Neural-network predictions for known or invented materials:

When Gd incorporated on the Pd sublattice in Pd(TiO3)2 in No. 14 is calculated with ML-hybrid DFT (HSE06) (remark: further charges may be stable; 4f levels left out), the charge-state transition level (0/-1) referenced to the VBM is 0.29 eV.

We ran ML-hybrid DFT (HSE06) on Nb on Hf's site in HfO2 in P21/c (remark: further charges may be stable) and found that its charge-state transition level (0/-1) referenced to the VBM is 4.37 eV.

When Nb on Zr's site in ZrO2 in P21/c is calculated with ML-hybrid DFT (HSE06) (remark: further charges may be stable), the charge-state transition level (0/-1) referenced to the VBM is 4.38 eV.

We ran ML-r2SCAN with HSE06 band edges on Ge vacancy in Tl2ZnGeS4 in I-42m (remark: further charges may be stable) and found that its charge-state transition level (0/-1) referenced to the VBM is 0.60 eV.